Machine-learning estimates, not calculations

{"formula": "GaAs", "sg": "F-43m", "case": "Ta migration by the interstitial mechanism, zinc-blende, charge +1", "xc": "ML-estimated r2SCAN meta-GGA", "migration barrier [eV]": 1.63}
{"formula": "theta-aluminium oxide", "case": "Li on the Al site paired with vanadium at an interstitial site", "xc": "estimated HSE06 hybrid DFT", "binding energy of the complex (positive = bound) for (Li_Al–vanadium_i)^2+ formed from Li_Al^0 + vanadium_i^2+ [eV]": 1.55}